Q: What does ML-r²SCAN give for a crystalline WTc/Al2O3 stack, interfacial oxygen 4.5 nm⁻² (remark: a learned potential made the glass; this method failed a lab check)?
A: The effective work function is 4.72 eV.

Q: What does ML-r²SCAN give for a Ta3Si/ZrO2 stack (remark: a learned potential made the glass; this method failed a lab check)?
A: The effective work function is 3.98 eV.

Task: estimate the ML-r²SCAN result for a crystalline Ti3Sc/HfO2 stack, interfacial oxygen 2 nm⁻² (remark: a learned potential made the glass; this method failed a lab check).
Answer: effective work function 3.48 eV

Task: estimate the ML-r²SCAN result for Ta3W on amorphous SiO2 (remark: a learned potential made the glass; this method failed a lab check).
Answer: effective work function 4.05 eV

Q: What does ML-r²SCAN give for a largely disordered Tc3Zr/ZrO2 stack, interfacial oxygen 7 nm⁻² (remark: a learned potential made the glass; this method failed a lab check)?
A: The effective work function is 4.24 eV.

Q: What does ML-r²SCAN give for a crystalline Ni3Tc/ZrO2 stack, interfacial oxygen 7 nm⁻² (remark: a learned potential made the glass; this method failed a lab check)?
A: The effective work function is 5.24 eV.

Q: What does ML-r²SCAN give for a crystalline Pt3Mo/HfO2 stack (remark: a learned potential made the glass; this method failed a lab check)?
A: The effective work function is 4.87 eV.

Q: What does ML-r²SCAN give for a Tc3Si/Al2O3 stack, interfacial oxygen 4.5 nm⁻² (remark: a learned potential made the glass; this method failed a lab check)?
A: The effective work function is 4.98 eV.